Calculated results with some random noise added

When the nearest-neighbour configuration of the O vacancy and a single B atom replacing Mg in MgO in Fm-3m is calculated with approximate HSE06 (remark: B_Mg–v_O can rearrange into a lower defect), the (0/-1) level measured from the valence band maximum is 5.93 eV.